Estimates from a network trained on simulations for real and hypothetical materials.

compound & space group & method & result \\
\hline
AgFe2InSe4 & I-42m & ML-r²SCAN+rVV10 and HSE06 & electronic dielectric constant 7.21 \\
Na$_3$Ga$_3$MoO$_3$F$_{11}$ & R$\bar{3}$ & ML-HSE06 & electronic dielectric constant 2.41 \\
HgSn$_3$GeTe$_2$Se$_3$ & P3m1 & ML-r²SCANh & electronic dielectric constant 18.4 \\
strontium gallium oxide (SrGa$_2$O$_4$) & Pnma & ML-HSE06 & electronic dielectric constant 3.84 \\
SrMnNb(PO$_4$)$_3$ & Cc & ML-HSE06 & electronic dielectric constant 2.98 \\
SnGeS2 & P213 & ML-r²SCANh & electronic dielectric constant 8.8 \\
calcium iridium oxide (Ca$_3$IrO$_6$) & R$\bar{3}$ & ML-HSE06 & electronic dielectric constant 4.33 \\
strontium bismuth neptunium oxide (SrBiNpO$_6$) & P2$_1$/c & ML-r2SCAN & r2SCAN electronic dielectric constant 4.93 \\
YSb$_3$O$_6$ & P4$_2$/nmc & ML-r²SCANh & electronic dielectric constant 4.44 \\
CaLa2HfO6 & R3c & ML-r2SCAN & r2SCAN electronic dielectric constant 4.27 \\
potassium neodymium selenide (KNdSe$_2$) & R$\bar{3}$m & ML-HSE06 & electronic dielectric constant 5.00 \\
Sr$_2$GeO$_4$ & P2$_1$/c & ML-r2SCAN & r2SCAN electronic dielectric constant 3.22 \\
calcium silver iodide (Ca$_3$Ag$_4$I$_{10}$) & C2/m & ML-r2SCAN & r2SCAN electronic dielectric constant 4.05 \\
lanthanum niobium oxide (La$_3$NbO$_7$) & P$\bar{1}$ & ML-r2SCAN & electronic dielectric constant 4.64 \\
LiSrBO$_3$ & C2/m & ML-r2SCAN & r2SCAN electronic dielectric constant 2.89 \\
SrGeO$_4$H$_2$ & I$\bar{4}$2d & ML-r2SCAN & electronic dielectric constant 2.83 \\
Sr$_6$Sb$_3$IrPb$_3$Se$_{12}$S$_6$ & P$\bar{3}$m1 & ML-r2SCAN & r2SCAN electronic dielectric constant 10.1 \\
cesium palladium oxide (Cs$_2$PdO$_2$) & I4/mmm & ML-r2SCAN & r2SCAN electronic dielectric constant 3.66 \\
Pb2NiTeO6 & Fm-3m & ML-r2SCAN & r2SCAN electronic dielectric constant 5.77 \\
CdMg$_2$SeO$_6$ & R3 & ML-r2SCAN & r2SCAN electronic dielectric constant 3.75 \\
Zn2RuF6 & #225 & ML-r2SCAN & electronic dielectric constant 2.98 \\
sodium gadolinium chromium oxide (NaGdCr$_2$O$_8$) & I$\bar{4}$m2 & ML-HSE06 & electronic dielectric constant 3.55 \\
thallium chromium fluoride (Tl$_3$CrF$_6$) & P2$_1$/c & ML-r²SCAN+U and HSE06 & electronic dielectric constant 3.17 \\
CaZnGeSe$_4$ & Ama2 & ML-HSE06 & electronic dielectric constant 6.08 \\